Q: What does ML-HSE06 with spin–orbit coupling give for the junction between In₀.₄₃₇₅Ga₀.₅₆₂₅As₀.₆₂₅P₀.₃₇₅ and AlAs₀.₂₅Sb₀.₇₅ (substrate: InAs₀.₆₈₇₅Sb₀.₃₁₂₅(001)) (remark: this method failed a lab check)?
A: The conduction band offset of AlAs₀.₂₅Sb₀.₇₅ with respect to In₀.₄₃₇₅Ga₀.₅₆₂₅As₀.₆₂₅P₀.₃₇₅ is 1.02 eV.

Q: What does ML-HSE06 with spin–orbit coupling give for the junction between In₀.₆₈₇₅Al₀.₃₁₂₅P and In₀.₂₅Al₀.₇₅As₀.₈₁₂₅Sb₀.₁₈₇₅ (substrate: GaSb(001)) (remark: this method failed a lab check)?
A: The conduction band offset of In₀.₂₅Al₀.₇₅As₀.₈₁₂₅Sb₀.₁₈₇₅ with respect to In₀.₆₈₇₅Al₀.₃₁₂₅P is 0.17 eV.

Q: What does ML-HSE06 with spin–orbit coupling give for the junction between GaAs₀.₉₃₇₅P₀.₀₆₂₅ and Zn₀.₃₇₅Cd₀.₆₂₅S (substrate: Zn₀.₆₂₅Cd₀.₃₇₅Se(001)) (remark: this method failed a lab check)?
A: The conduction band offset of Zn₀.₃₇₅Cd₀.₆₂₅S with respect to GaAs₀.₉₃₇₅P₀.₀₆₂₅ is -0.12 eV.

Q: What does ML-HSE06 with spin–orbit coupling give for the junction between Al₀.₈₇₅Ga₀.₁₂₅As and Si₀.₄₃₇₅Ge₀.₅₆₂₅ (substrate: Ge(001)) (remark: this method failed a lab check)?
A: The conduction band offset of Si₀.₄₃₇₅Ge₀.₅₆₂₅ with respect to Al₀.₈₇₅Ga₀.₁₂₅As is -0.27 eV.

Q: What does ML-HSE06 with spin–orbit coupling give for In0.125Al0.3125Ga0.5625P/GaAs0.0625P0.9375 on In0.1875Ga0.8125As(001) (remark: this method failed a lab check)?
A: The conduction band offset of GaAs₀.₀₆₂₅P₀.₉₃₇₅ with respect to In₀.₁₂₅Al₀.₃₁₂₅Ga₀.₅₆₂₅P is -0.05 eV.

Q: What does ML-HSE06 with spin–orbit coupling give for the junction between Hg₀.₁₂₅Cd₀.₈₇₅S and In₀.₀₆₂₅Al₀.₁₈₇₅Ga₀.₇₅As₀.₃₇₅P₀.₀₆₂₅Sb₀.₅₆₂₅ (substrate: In₀.₂₅Al₀.₇₅As(001)) (remark: this method failed a lab check)?
A: The conduction band offset of In₀.₀₆₂₅Al₀.₁₈₇₅Ga₀.₇₅As₀.₃₇₅P₀.₀₆₂₅Sb₀.₅₆₂₅ with respect to Hg₀.₁₂₅Cd₀.₈₇₅S is 0.91 eV.

Q: What does ML-HSE06 with spin–orbit coupling give for the junction between magnesium selenide and Al₀.₆₂₅Ga₀.₃₇₅As₀.₇₅Sb₀.₂₅ (substrate: GaSb(110)) (remark: this method failed a lab check)?
A: The conduction band offset of Al₀.₆₂₅Ga₀.₃₇₅As₀.₇₅Sb₀.₂₅ with respect to MgSe is -0.31 eV.

Q: What does ML-HSE06 with spin–orbit coupling give for In0.6875Al0.3125As/GaSb on In0.625Al0.375As(001) (remark: this method failed a lab check)?
A: The conduction band offset of GaSb with respect to In₀.₆₈₇₅Al₀.₃₁₂₅As is 0.63 eV.